Estimates, from a fitted model

For each compound: ML-estimated band gap [eV]; ML-estimated volume modulus [GPa]; ML-estimated shear modulus [GPa]; ML-estimated melting point [K]
HgS0.57O0.43 | 1.9 34.0 13.9 835
K6Ta0.87Nb3.13S25 | 2.0 19.3 11.0 881
CdICl | 4.2 20.1 9.6 773
Mg0.8Zn0.2O | 6.0 158 112 2459
ordered Mg0.5Zn0.5Te | 2.7 43.3 16.6 1323
LaV0.73Nb0.27O4 | 3.4 105 42.2 1824
NdCs2NO5 | 4.1 38.4 16.1 1114
Sn2MoO5 | 2.3 36.8 24.5 1118
Gd3BeCl11 | 5.7 32.1 13.2 848
Al2Fe0.95Pb0.05S4 | 2.0 54 27.9 1465
Cs2AlAgBr6 | 4.0 14.0 6.2 661
ordered Rb0.5Li0.5I | 5.5 13.3 6.6 748
BrFeO | 2.3 32.6 18.7 1016
NaSr2ErTi4O12 | 3.3 167 97 1906
K2Mg(SnSe3)2 | 2.0 18.5 10.5 904
Rb3Mg2VZn4Se10 | 1.6 27.0 13.1 1146